Task: estimate the ML-DFT-r2SCAN result for IrRaO₃ in No. 62.
Answer: shear modulus 32.1 GPa

Task: estimate the ML-DFT-r2SCAN result for Pd₁₀Ir₃Ga₂Zn₂ in No. 129.
Answer: heat of formation -0.28 eV per atom

Q: What does ML-r²SCAN+rVV10 give for melt-quenched amorphous Zr₀.₇₆Sr₀.₁₃Al₀.₁₁Ox (remark: a learned potential made the glass)?
A: The E-modulus is 123 GPa.

Q: What does ML-r²SCAN with HSE06's shift give for amorphous Hf71Lu18Si11 oxide (remark: a learned potential made the glass; this method failed a lab check)?
A: The estimated Tauc gap is 5.59 eV.

Q: What does ML-DFT-r2SCAN give for the (001) surface of Y2PdCu2 in C2/m?
A: The surface energy σ is 1.17 J/m^2.

Task: estimate the ML-DFT-r2SCAN result for amorphous La50Y35Si8Ti7 oxide (remark: a learned potential made the glass).
Answer: estimated electronic band gap taking tail states into account 3.79 eV

Q: What does ML-DFT-r2SCAN give for Pd₁₂Mn₃Si in No. 123?
A: The heat of formation is -0.37 eV per atom.

Task: estimate the ML-r²SCAN+rVV10 result for AgBGeTe₄ in No. 82 (temperature: 300).
Answer: isotope-pure κph at room temperature, averaged over directions (BTE, r2SCAN) 2.53 W/(m·K)

Q: What does ML-DFT-r2SCAN give for a neutral scandium vacancy (V_Sc) in Sc₆BSe₅ in No. 12 (Sc-rich)?
A: The defect formation enthalpy ΔHf is 1.90 eV.

Task: estimate the ML model of a dielectric-dependent hybrid + spin-orbit coupling result for the β-AlₓIn₁₋ₓGaO₃ (x = 0.75)/β-(AlₓGa₁₋ₓ)₂O₃ (x = 0.25) heterojunction, strained to β-In₀.₅Ga₁.₅O₃ (2̄01) (remark: this method failed a lab check).
Answer: conduction band offset of the second layer with respect to the first layer -0.24 eV

Q: What does ML-r²SCAN+rVV10 give for Mo₂WO₇ in No. 9?
A: The bulk modulus B is 189 GPa.

Q: What does ML-DFT-r2SCAN give for a neutral oxygen vacancy (V_O) in AlCd₂AsO₆ in No. 14 (O-rich)?
A: The defect formation enthalpy ΔHf is 4.04 eV.